compound; symmetry; system; functional; lattice thermal conductivity (c) [W/(m K)]
tetragonal AgMg2GaS4; I-42m; evaluated at temperature T = 300 K; ML-r²SCAN+rVV10; 3.2
LiNbO2F2; P21/c; at 300 K; ML-r2SCAN meta-GGA; 4